Estimated by a model fitted to DFT

| Formula | Functional | Remark | Work of separation [J/m²] |
|---|---|---|---|
| Pm-3m TlBr (110) on a Pnma MoO₃ (100) substrate | surrogate r2SCAN+rVV10 | - | 0.23 |
| Pm-3m TmTl (110) on a Pnma ThSe₂ (100) substrate | surrogate r2SCAN+rVV10 | this method failed a lab check: work of separation | 1.25 |
| P6₃/mmc Ti₃Al (0001) on a Pm-3m HoHg (110) substrate | surrogate r2SCAN+rVV10 | - | 2.81 |
| I-43m Pd16S7(110) on P4/mmm TaRu(101) | surrogate r2SCAN+rVV10 | - | 3.94 |
| I4/mcm CuAl₂ (211) on a P4/nmm TaMoN (001) substrate | surrogate r2SCAN+rVV10 | - | 1.6 |
| C2/m Pt₃Si (10-1) on a Fm-3m Na₂S (110) substrate | surrogate r2SCAN+rVV10 | this method failed a lab check: work of separation | 1.37 |
| interface between Os (0001) and Sc-terminated ScB₂ (0001) | surrogate r2SCAN+rVV10 | this method has passed no lab check, and failed one on pairs that react | 4.68 |
| C2/c MgGeO3(11-1) on Cmce FeSi2(110) | surrogate r2SCAN+rVV10 | - | 1.48 |